Formula & Space group & System & Theory & Result \\
\hline
AgCdVO4 & Pnma & - & ML-DFT (r2SCAN) & average LTC at room temperature excluding isotope scattering, from r2SCAN Boltzmann transport calculations 1.24 W/(m·K) \\
Au3F6GaHg3Te3 & Cc & absolute temperature 300 K & ML-DFT (r2SCAN) & κ_L (isotopically pure) 0.46 W/(m·K) \\
Li3O4S & P-1 & temperature: 300 & ML-DFT (r2SCAN) & average LTC at room temperature excluding isotope scattering, from r2SCAN Boltzmann transport calculations 4.6 W/(m·K) \\
La4Hf3O12 & P-1 & - & ML-DFT (r2SCAN) & average LTC at room temperature excluding isotope scattering, from r2SCAN Boltzmann transport calculations 4.8 W/(m·K) \\
BaNi4O20Sm2Sn6 & P1 & absolute temperature 300 K & ML-r²SCAN+U & κ_L (isotopically pure) 4.2 W/(m·K) \\
Ba2HfS4 & Pnma & absolute temperature 300 K & ML-r²SCAN+rVV10 & κ_L (isotopically pure) 0.60 W/(m·K) \\
F8O3SSr8 & P3 & absolute temperature 300 K & ML-DFT (r2SCAN) & κ_L (isotopically pure) 2.79 W/(m·K) \\
thallium monosulfide (TlS) & C2/m & - & ML-r²SCAN+rVV10 & average LTC at room temperature excluding isotope scattering, from r2SCAN Boltzmann transport calculations 0.89 W/(m·K) \\
LiVO(P2O7) & P21/c & - & ML-DFT (r2SCAN) & average LTC at room temperature excluding isotope scattering, from r2SCAN Boltzmann transport calculations 2.41 W/(m·K) \\
Ca2MgMoO6 & P2_1/c & temperature: 300 & ML-r²SCAN+rVV10 & average LTC at room temperature excluding isotope scattering, from r2SCAN Boltzmann transport calculations 5.1 W/(m·K) \\
C3Ga2N6 & R-3c & absolute temperature 300 K & ML-DFT (r2SCAN) & κ_L (isotopically pure) 5.9 W/(m·K) \\
ordered Mg0.4Zn0.6In2GeP4 & I-42m & temperature: 300 & ML-DFT (r2SCAN) & average LTC at room temperature excluding isotope scattering, from r2SCAN Boltzmann transport calculations 21.3 W/(m·K) \\
Au2CsCu3In4PoTe8 & P1 & absolute temperature 300 K & ML-DFT (r2SCAN) & κ_L (isotopically pure) 0.42 W/(m·K) \\
ordered In0.8Al0.2P & I-4 & - & ML-DFT (r2SCAN) & average LTC at room temperature excluding isotope scattering, from r2SCAN Boltzmann transport calculations 32.4 W/(m·K) \\
ordered Mg0.75Cd0.25O & Pmn2_1 & - & ML-DFT (r2SCAN) & average LTC at room temperature excluding isotope scattering, from r2SCAN Boltzmann transport calculations 22.3 W/(m·K) \\
tantala (Ta2O5) & C2/c & - & ML-DFT (r2SCAN) & average LTC at room temperature excluding isotope scattering, from r2SCAN Boltzmann transport calculations 8.9 W/(m·K) \\